ML-r²SCAN gives ScGaMn (P6_3/mmc, no. 194) a lowest plasmon frequency of 14.6 eV. ML-r²SCAN predicts that Ca4AgIn (P21/m) has a lowest plasmon frequency of 9.9 eV. ML-r²SCAN gives Sr3Ag7Co2 (R-3m) a lowest plasmon frequency of 8.4 eV. ML-r²SCAN predicts that CaGd2MgGaIr4 (P4/nmm, no. 129) has a lowest plasmon frequency of 13.4 eV. ML-r²SCAN gives Mg3InMn8 (P3m1, no. 156) a lowest plasmon frequency of 14.0 eV. ML-r²SCAN gives Y2AgAu3Al4 (P-4m2, no. 115) a lowest plasmon frequency of 13.3 eV. ML-r²SCAN predicts that CaLaPt2 (Amm2, no. 38) has a lowest plasmon frequency of 10.3 eV. ML-r²SCAN predicts that BaAg6Au6 (Immm, no. 71) has a lowest plasmon frequency of 8.9 eV. ML-r²SCAN gives Ce5Nd15Ge12C4 (P6_3/mmc, no. 194) a lowest plasmon frequency of 13.5 eV. ML-r²SCAN gives Sc2CuAl (Fm-3m) a lowest plasmon frequency of 13.5 eV. ML-r²SCAN predicts that In2YSe (Cmcm, no. 63) has a lowest plasmon frequency of 13.1 eV. ML-r²SCAN gives Zr4Ru3O2 (P6_3/mmc, no. 194) a lowest plasmon frequency of 11.8 eV.